Estimates for ideal, clean interfaces

{"compound": "P4132 Mo3Al2C(100) on Pm-3m RbCaF3(100)", "method": "ML-r²SCAN+rVV10", "remark": "this method failed a lab check: work of separation", "work of separation per unit area [J/m^2]": 1.1}
{"compound": "LaSe(100) [Fm-3m]/BaSnO3(110) [Pm-3m] junction", "method": "ML-r²SCAN+rVV10", "remark": "this method failed a lab check: work of separation", "work of separation per unit area [J/m^2]": 2.5}
{"compound": "Rh(001) on MgF2(100) (rutile structure)", "method": "ML-r²SCAN+rVV10", "remark": "this method failed a lab check: a work of adhesion's change between two substrates", "interface separation energy [J/m^2]": 0.6}
{"compound": "GaSb(110) [F-43m]/CdSe(11-20) [P63mc] junction", "method": "ML-r²SCAN+rVV10", "work of separation per unit area [J/m^2]": 0.4}
{"compound": "LaSb(100) [Fm-3m]/PtSn2(110) [Fm-3m] junction", "method": "ML-r²SCAN+rVV10", "work of separation per unit area [J/m^2]": 1.2}
{"compound": "K(110) on corundum-structured Al2O3(01−12)", "method": "ML-r²SCAN+rVV10", "remark": "this method failed a lab check: a work of adhesion's change between two substrates", "interface separation energy [J/m^2]": 0.5}
{"compound": "Fd-3m LiGa(110) on Fd-3m MgRh2O4(110)", "method": "ML-r²SCAN+rVV10", "remark": "this method failed a lab check: work of separation", "work of separation per unit area [J/m^2]": 3.4}
{"compound": "Cu2CdSiTe4(001) [I-42m]/CuRhO2(01-12) [R-3m] junction", "method": "ML-r²SCAN+rVV10", "work of separation per unit area [J/m^2]": 0.9}
{"compound": "P4/mmm CuAu(001) on Pm-3m KTaO3(100)", "method": "ML-r²SCAN+rVV10", "remark": "this method failed a lab check: work of separation", "work of separation per unit area [J/m^2]": 0.5}
{"compound": "CaAg(001) [Cmcm]/Ti3Al(0001) [P63/mmc] junction", "method": "ML-r²SCAN+rVV10", "work of separation per unit area [J/m^2]": 2.1}
{"compound": "MnIr(101) [P4/mmm]/Lu2Si2O7(110) [C2/m] junction", "method": "ML-r²SCAN+rVV10", "remark": "this method failed a lab check: work of separation", "work of separation per unit area [J/m^2]": 1.2}
{"compound": "Ni(111) on β-gallia-structured Ga2O3(100)", "method": "ML-r²SCAN+rVV10", "remark": "this method failed a lab check: a work of adhesion's change between two substrates", "interface separation energy [J/m^2]": 1.2}
{"compound": "RuAl(111) [Pm-3m]/Ba2TiO4(001) [P21/c] junction", "method": "ML-r²SCAN+rVV10", "remark": "this method failed a lab check: work of separation", "work of separation per unit area [J/m^2]": 1.1}
{"compound": "Pd(111) [Fm-3m]/MoO2(10-1) [P21/c] junction", "method": "ML-r²SCAN+rVV10", "work of separation per unit area [J/m^2]": 1.8}
{"compound": "PtSi(011) [Pnma]/SrZnO2(100) [Pnma] junction", "method": "ML-r²SCAN+rVV10", "remark": "this method failed a lab check: work of separation", "work of separation per unit area [J/m^2]": 2}
{"compound": "DyH2(110) [Fm-3m]/4H SiC(10-10) junction", "method": "ML-r²SCAN+rVV10", "remark": "this method failed a lab check: work of separation", "work of separation per unit area [J/m^2]": 2.3}
{"compound": "Bi(01-12) [R-3m]/NiGe(001) [Pnma] junction", "method": "ML-r²SCAN+rVV10", "work of separation per unit area [J/m^2]": 1.2}
{"compound": "NdGa2(10-12) [P6/mmm]/V2AlC(0001) [P63/mmc] junction", "method": "ML-r²SCAN+rVV10", "work of separation per unit area [J/m^2]": 3.4}
{"compound": "Pnma HfSi(210) on P2/c InNbO4(010)", "method": "ML-r²SCAN+rVV10", "remark": "this method failed a lab check: work of separation", "work of separation per unit area [J/m^2]": 1.8}
{"compound": "P6/mmm ScB2(0001) on P21/c LaVO4(010)", "method": "ML-r²SCAN+rVV10", "remark": "this method failed a lab check: work of separation", "work of separation per unit area [J/m^2]": 2.8}
{"compound": "NiMnSb(100) [F-43m]/Ba2BiSbO6(01-12) [R-3] junction", "method": "ML-r²SCAN+rVV10", "remark": "this method failed a lab check: work of separation", "work of separation per unit area [J/m^2]": 1.5}
{"compound": "FeCo(110) [Pm-3m]/YP(100) [Fm-3m] junction", "method": "ML-r²SCAN+rVV10", "work of separation per unit area [J/m^2]": 2.3}
{"compound": "Ni3Sn4(001) [C2/m]/NiSi(111) [Pnma] junction", "method": "ML-r²SCAN+rVV10", "work of separation per unit area [J/m^2]": 2.8}
{"compound": "LaPd3(100) [Pm-3m]/Pb2OClF(010) [Cmme] junction", "method": "ML-r²SCAN+rVV10", "remark": "this method failed a lab check: work of separation", "work of separation per unit area [J/m^2]": 0.8}
{"compound": "Re(0001) on N-ended Ta2N(0001) (ε-Fe2N structure)", "method": "ML-r²SCAN+rVV10", "remark": "this method has passed no lab check, and failed one on pairs that react", "interface separation energy [J/m^2]": 3.6}
{"compound": "CuAu(101) on baddeleyite-structured ZrO2(−111)", "method": "ML-r²SCAN+rVV10", "remark": "this method failed a lab check: a work of adhesion's change between two substrates", "interface separation energy [J/m^2]": 0.9}
{"compound": "Al(111) on LaGaO3(010)", "method": "ML-r²SCAN+rVV10", "remark": "this method failed a lab check: a work of adhesion's change between two substrates", "interface separation energy [J/m^2]": 2.3}
{"compound": "Ag2F(01-11) [P-3m1]/TiN(100) [Fm-3m] junction", "method": "ML-r²SCAN+rVV10", "work of separation per unit area [J/m^2]": 2}
{"compound": "Ti(0001) on TaB(101) (CrB structure)", "method": "ML-r²SCAN+rVV10", "remark": "this method has passed no lab check, and failed one on pairs that react", "interface separation energy [J/m^2]": 4.9}
{"compound": "HoRh(110) [Pm-3m]/BiInO3(100) [Pna21] junction", "method": "ML-r²SCAN+rVV10", "remark": "this method failed a lab check: work of separation", "work of separation per unit area [J/m^2]": 2.8}
{"compound": "ScNi2(100) [Fd-3m]/SrSi6N8(100) [Imm2] junction", "method": "ML-r²SCAN+rVV10", "remark": "this method failed a lab check: work of separation", "work of separation per unit area [J/m^2]": 3.7}
{"compound": "YScO3(110) [Pnma]/La4Ti3O12(01-12) [R-3] junction", "method": "ML-r²SCAN+rVV10", "work of separation per unit area [J/m^2]": 2.3}